CdCaSrSbAs [Cmc21] was studied in ML-r²SCAN+rVV10, where its ∂E_g/∂p equals -8 meV/GPa. Within ML-r²SCAN+U, CoNb6Rb2Cl18 [R-3] is found to have a ∂E_g/∂p of -10 meV/GPa. Within ML-r²SCAN+U, PbBa2F6 [I4/mmm] is found to have a ∂E_g/∂p of 4 meV/GPa. Lu3TeO9B [P63] was studied in ML-DFT (r2SCAN), where its ∂E_g/∂p equals 27 meV/GPa. Within ML-DFT (r2SCAN), CuPO4 [Pnma] is found to have a ∂E_g/∂p of 7 meV/GPa. Within ML-r²SCAN+U+rVV10, ZrMn2O6 [P31] is found to have a ∂E_g/∂p of 17 meV/GPa. Within ML-r²SCAN+U, Mn3O5B [Pbam] is found to have a ∂E_g/∂p of -4 meV/GPa. MoSnCoTl3TaO10 [P21/c] was studied in ML-DFT (r2SCAN), where its ∂E_g/∂p equals -23 meV/GPa. Within ML-r²SCAN+rVV10, OsGdNa2SF8 [P2/m] is found to have a ∂E_g/∂p of -6 meV/GPa. Within ML-DFT (r2SCAN), Ti3PbO7 [I-4m2] is found to have a ∂E_g/∂p of -22 meV/GPa. Zn3BO3F3 [P63/m] was studied in ML-DFT (r2SCAN), where its ∂E_g/∂p equals 33 meV/GPa. Within ML-r²SCAN+rVV10, Li2CdSiTeSe3 [Cm] is found to have a ∂E_g/∂p of 69 meV/GPa. Within ML-DFT (r2SCAN), Sr2Si2S6 [P21/c] is found to have a ∂E_g/∂p of -37 meV/GPa. zircon-type ytterbium orthovanadate was studied in ML-DFT (r2SCAN), where its ∂E_g/∂p equals 9 meV/GPa. Within ML-r²SCAN+rVV10, HgC10N2H8Br2 [Cmmm] is found to have a ∂E_g/∂p of -171 meV/GPa. BaSrAg2S2F2 [P4mm] was studied in ML-DFT (r2SCAN), where its ∂E_g/∂p equals 42 meV/GPa. TlGaS2 [P1] was studied in ML-DFT (r2SCAN), where its ∂E_g/∂p equals -88 meV/GPa. Within ML-r²SCAN+U, FeCa3O4F [I4/mcm] is found to have a ∂E_g/∂p of -2 meV/GPa. Co3Ga2Ca2KO10 [P63] was studied in ML-r²SCAN+U, where its ∂E_g/∂p equals -3 meV/GPa. Within ML-r²SCAN+U, Mn2AgF6 [P-1] is found to have a ∂E_g/∂p of -16 meV/GPa. Rb3Al3As4P2S21 [P-1] was studied in ML-r²SCAN+rVV10, where its ∂E_g/∂p equals -46 meV/GPa. Within ML-DFT (r2SCAN), CaZnS2 [P63mc] is found to have a ∂E_g/∂p of 33 meV/GPa. Pt3MnS4 [P42/m] was studied in ML-DFT (r2SCAN), where its ∂E_g/∂p equals 11 meV/GPa. Within ML-r²SCAN+U, W2GdFrO8 [C2/c] is found to have a ∂E_g/∂p of -2 meV/GPa.